Surrogate-model predictions

ML-hybrid DFT (HSE06) run on alpha-Al2O3 [R-3c], Be–Na defect pair (Be_Al–Na_i) finished: binding energy (neutral pair from neutral constituents, positive = bound) = 7.84 eV
ML-estimated hybrid DFT (HSE06) run on monoclinic HfO2 [P21/c], C–W defect pair (C_Hf–W_Hf) (remark: shallow levels aren't counted) finished: (3+/2+) charge transition level above the VBM = 0.32 eV